In place of calculations or measurements, all entries below give a machine-learned model's estimate of what the named method would yield. Some random noise has been added.

Evaluating the interfacial segregation energy for one Pt atom in an interstitial position at the interface that Ge (111) forms with Be (remark: an idealized interface) with estimated DFT (r2SCAN) gives about -0.78 eV.
Turning to diamond-cubic Ge containing the F_i defect attached to a cluster of three In substituted next to a vacancy (remark: all defects neutral), the estimated hybrid DFT (HSE06) stepwise interstitial binding energy amounts to 2.4 eV.
Turning to N(i)–Se(N) in β-Si3N4, the estimated hybrid DFT (HSE06) pairing energy (neutral defects, positive if bound) amounts to 3.2 eV.
We consider a pair made of a missing Al atom and Al-site vanadium in alpha-Al2O3, for which the estimated hybrid DFT (HSE06) pairing energy for neutral defects (energy cost of separating the pair) is about 6.4 eV.
For the binding energy (neutral defects, positive = bound) of the zirconium-cobalt pair (Zr_Si–Coᵢ) in zincblende Si₀.₅Ge₀.₅ (compositionally ordered alloy), estimated hybrid DFT (HSE06) yields about 1.31 eV.
Modelling the Au (001)/TaN-terminated Ta2N (10-11) (ε-Fe2N type) interface with 14.1 atoms of F per square nanometre (remark: this method has passed no lab check, and failed one on pairs that react) with estimated r2SCAN+rVV10, one finds that the work of separation (relaxed separated slabs minus the joined interface, per unit area, with the impurity on its preferred side) is 0.4 J/m2.
Property: relaxed work of adhesion; system: the Sc (0001)/B-terminated ZrB2 (0001) (aluminium diboride type) junction incorporating 4.9e14 F atoms per square centimetre (remark: this method has passed no lab check, and failed one on pairs that react); estimated r2SCAN+rVV10 value: about 6.8 J/m2.
Question: For Cd (0001) in contact with ReB2 (10-10) (rhenium diboride type) across an interface containing B at an areal density of 5.6 nm^-2 (remark: not checked against measurements), what is the impurity-modified work of separation in estimated DFT (r2SCAN)? Answer: about 1.02 J/m2.
With exchange and correlation described by estimated hybrid DFT (HSE06), the binding energy Eb (energy cost of separating the pair) for neutral pair from neutral constituents for interstitial Pt next to interstitial vanadium in α-quartz SiO2 (P3221) is 1.57 eV.
The estimated r2SCAN+rVV10 number for the relaxed work of separation of the W (110)/PtCoO2 (11-20) (delafossite type) junction incorporating 2.6e14 B atoms per square centimetre (remark: this method has passed no lab check, and failed one on pairs that react) is 4.2 J/m2.
For interstitial Zr at the interface that Si (111) forms with Pd5In3 (remark: an idealized interface), estimated DFT (r2SCAN) gives the best-site segregation energy as -2.5 eV.
Property: relaxed separation work (lower of the values for leaving the impurity on the film or on the substrate); system: In (101) on Ta2C (0001) (anti-CdI2 type) with C at an areal density of 9.3 nm^-2 trapped beneath the film (remark: not checked against measurements); estimated DFT (r2SCAN) value: 1.2 J/m2.
With exchange and correlation described by estimated hybrid DFT (HSE06), the binding energy (positive if they attract) (between neutral defects) for a nearest-neighbor Mo$_\text{i}$–F$_\text{i}$ pair in diamond-cubic Ge is 1.0 eV.
With estimated DFT (r2SCAN), the relaxed film-substrate work of separation for the CuPd (110)-on-PtCoO2 (11-20) (delafossite type) interface carrying Mn at an areal density of 13.9 nm^-2 (remark: not checked against measurements) is about 3.8 J/m2.
Note on the Sb (0001)/Ta-terminated Ta2N (10-11) (ε-Fe2N type) stack with an amount of B equivalent to 1.33 ML between the layers (remark: not checked against measurements): work of separation (relaxed separated slabs minus the joined interface, per unit area, with the impurity on its preferred side) with estimated DFT (r2SCAN) is about 1.3 J/m2.
The estimated DFT (r2SCAN) data give the interface segregation energy for the Fe3Si (D03)/SiGe (110) interface with a single Sc interstitial (remark: an idealized interface) as about -3.2 eV.
Method: estimated DFT (r2SCAN); property: relaxed work of separation (cost per unit area of detaching the film, with the impurity on the more favourable face); structure: Re (0001) in contact with WO3 (010) (monoclinic tungsten trioxide type) across an interface containing 13.5 B atoms per square nanometre (remark: not checked against measurements); value: about 0.6 J/m2.
The entry for Al (111) on Nb-terminated NbB2 (0001) (aluminium diboride type) with 10.3 atoms of O per square nanometre where the two meet (remark: not checked against measurements) records the estimated DFT (r2SCAN) work of separation as 1.72 J/m2.
